Properties predicted by machine learning (not calculations).

KErS₂ [Pnma] was studied in ML-r2SCAN (remark: without LO-TO splitting), where its ω_max(Γ) equals 322 cm^-1.
Within ML-r2SCAN, Sr₂Ta₅Ge₄BW [Pmmm] is found to have an estimated electronic band gap of 0.0 eV.